Estimated by a model fitted to DFT

estimated r2SCAN+rVV10 predicts that P-62m TaN(10-10) on F-43m NiMnSb(100) has an ideal work of separation of 3.43 J m⁻².
estimated r2SCAN+rVV10 gives AlN(0001)A [P6_3mc] on a CoO(100) [Fm-3m] substrate an ideal work of separation of 1.98 J m⁻².
estimated r2SCAN+rVV10 predicts that NdCd(110) [Pm-3m] on a CaBr2(110) [Pnnm] substrate (remark: this method failed a lab check: work of separation) has an ideal work of separation of 0.48 J m⁻².
estimated r2SCAN+rVV10 predicts that P63/mmc MoSe2(0001) on Fm-3m NaCl(110) has an ideal work of separation of 0.24 J m⁻².
estimated r2SCAN+rVV10 gives CoSi(100) [P2_13] on a SiC(100) [F-43m] substrate (remark: this method failed a lab check: work of separation) an ideal work of separation of 4.94 J m⁻².
estimated r2SCAN+rVV10 predicts that ScAl3(111) [Pm-3m] on a ScSb(100) [Fm-3m] substrate has an ideal work of separation of 1.46 J m⁻².
estimated r2SCAN+rVV10 gives CuGaS2(101) [I-42d] on a CuAlS2(101) [I-42d] substrate an ideal work of separation of 1.77 J m⁻².
estimated r2SCAN+rVV10 predicts that PtO2(110) [Pnnm] on a ZnS(110) [F-43m] substrate has an ideal work of separation of 1.33 J m⁻².
estimated r2SCAN+rVV10 predicts that NbP(103) [I4_1md] on an YNi2(100) [Fd-3m] substrate has an ideal work of separation of 3.28 J m⁻².
estimated r2SCAN+rVV10 gives TiSb2(110) [I4/mcm] on a DyH2(111) [Fm-3m] substrate an ideal work of separation of 1.62 J m⁻².
estimated r2SCAN+rVV10 predicts that Pt2Si(101) [I4/mmm] on an InS(010) [Pnnm] substrate (remark: this method failed a lab check: work of separation) has an ideal work of separation of 1.43 J m⁻².
estimated r2SCAN+rVV10 gives AuSn4(010) [Ccce] on an Al(100) [Fm-3m] substrate an ideal work of separation of 1.42 J m⁻².